Output of a DFT surrogate for known or invented materials:

According to ML-r²SCAN+rVV10 with HSE06 band edges, Sb(0001) on NaF(110) (rock salt structure) has an electron barrier of 4.53 eV.
According to ML-r²SCAN+rVV10 with HSE06 band edges, a Cu3Au(111) coating on SiO2(101) (α-cristobalite structure) has an electron barrier of 4.01 eV.